* Zr4Zn3CdTe12 (P3c1): ML-r2SCAN+rVV10 mean phonon frequency 117 cm-1
* Li2Nb2AgF14 (#15): ML-DFT (r2SCAN) mean phonon frequency 289 cm-1
* MgCo2SnO6 (#146): ML-DFT (r2SCAN) mean phonon frequency 427 cm-1
* BaSr7In4Pd4O24 (#12): ML-r2SCAN+U mean phonon frequency 286 cm-1
* CuF2 (#60): ML-DFT (r2SCAN) mean phonon frequency 267 cm-1
* YHf3N4 (#194): ML-DFT (r2SCAN) mean phonon frequency 321 cm-1
* GeBi4O4F8 (#4): ML-DFT (r2SCAN) mean phonon frequency 263 cm-1
* Sr2FePtO6 (#14): ML-r2SCAN+U mean phonon frequency 298 cm-1
* Pt3V2S8 (#55): ML-DFT (r2SCAN) mean phonon frequency 248 cm-1
* Ag2AlBSe4 (#82): ML-DFT (r2SCAN) mean phonon frequency 201 cm-1
* WAg3 (#148): ML-DFT (r2SCAN) mean phonon frequency 118 cm-1
* La3BRh4O12 (#6): ML-r2SCAN+U mean phonon frequency 378 cm-1
* Cu2Cr3SnS8 (#166): ML-DFT (r2SCAN) mean phonon frequency 231 cm-1
* TiB12 (Fm-3m): ML-DFT (r2SCAN) mean phonon frequency 644 cm-1
* Mg(MnO)2(PO4)2 (#12): ML-r2SCAN+U mean phonon frequency 492 cm-1
* SrCaV4O12 (#127): ML-DFT (r2SCAN) mean phonon frequency 394 cm-1
* Nb4SC3 (P63/mmc): ML-DFT (r2SCAN) mean phonon frequency 350 cm-1
* Ho2Se3 (#12): ML-r2SCAN+rVV10 mean phonon frequency 127 cm-1
* Sn3Sb2As (I4/mmm): ML-DFT (r2SCAN) mean phonon frequency 96 cm-1
* SrMg6Zn2N6 (P-3m1): ML-DFT (r2SCAN) mean phonon frequency 345 cm-1
* WAl3 (I4/mmm): ML-DFT (r2SCAN) mean phonon frequency 262 cm-1
* Cs2NaHoF6 (#87): ML-DFT (r2SCAN) mean phonon frequency 182 cm-1
* Al3Cr8GaRh4Se24 (#115): ML-DFT (r2SCAN) mean phonon frequency 184 cm-1
* ZnSb2S4 (#166): ML-r2SCAN+rVV10 mean phonon frequency 157 cm-1
* Rh2PtGe3 (#191): ML-DFT (r2SCAN) mean phonon frequency 154 cm-1
* Bi6MnTe10 (#166): ML-r2SCAN+rVV10 mean phonon frequency 84 cm-1
* Cs3Ce2FePS4O5 (#2): ML-DFT (r2SCAN) mean phonon frequency 253 cm-1
* Zr7ZnGe2C6 (#194): ML-DFT (r2SCAN) mean phonon frequency 316 cm-1
* LaScC2 (Pnma): ML-DFT (r2SCAN) mean phonon frequency 329 cm-1
* K3Sc3Po2Se4 (#12): ML-DFT (r2SCAN) mean phonon frequency 129 cm-1
* perite PbBiO2Cl: ML-DFT (r2SCAN) mean phonon frequency 210 cm-1
* AgSbSe2 (#15): ML-DFT (r2SCAN) mean phonon frequency 104 cm-1